1. tantalum pentoxide (111) with a CuPd(110) overlayer: ML-r²SCAN+rVV10 with HSE06 band edges electron barrier 1.38 eV
2. La(111) on ZrO2(−111) (baddeleyite structure): ML-r²SCAN+rVV10 with HSE06 band edges electron barrier 0.84 eV
3. Al₂SiO₅(001) with a niobium(110) overlayer: ML-r²SCAN+rVV10 with HSE06 band edges electron barrier 2.96 eV
4. Mg-terminated potassium magnesium fluoride (001) with a rhodium(111) overlayer: ML-r²SCAN+rVV10 with HSE06 band edges electron barrier 4.98 eV
5. CuZn(110) on LaInO3(010) (orthorhombic perovskite structure): ML-r²SCAN+rVV10 with HSE06 band edges electron barrier 1.89 eV
6. disilicon dinitride oxide (010) with an AgMg(110) overlayer: ML-r²SCAN+rVV10 with HSE06 band edges electron barrier 3.72 eV
7. Cr(110) on NaTaO3(120) (orthorhombic perovskite structure): ML-r²SCAN+rVV10 with HSE06 band edges electron barrier 0.00 eV
8. boron oxide (011̄1) with a nickel(111) overlayer: ML-r²SCAN+rVV10 with HSE06 band edges electron barrier 3.37 eV
9. boron oxide (011̄1) with a titanium nitride (001) overlayer: ML-r²SCAN+rVV10 with HSE06 band edges electron barrier 1.88 eV
10. tantalum(V) nitride (011) with a titanium nitride (001) overlayer: ML-r²SCAN+rVV10 with HSE06 band edges electron barrier -0.01 eV
11. lanthanum scandate (001) with a barium(110) overlayer: ML-r²SCAN+rVV10 with HSE06 band edges electron barrier 1.33 eV
12. Ga(010) on BN(0001) (layered boron nitride structure): ML-r²SCAN+rVV10 with HSE06 band edges electron barrier 3.46 eV